# Properties predicted by machine learning

cubic ZrO2(111)/KLaO2(0001); ML-r2SCAN+rVV10 (remark: this method failed a lab check); ideal work of separation 0.24 J/m^2
C4H8BF4N5 (P-1); ML-r2SCAN+rVV10; m_h* 5.5 m₀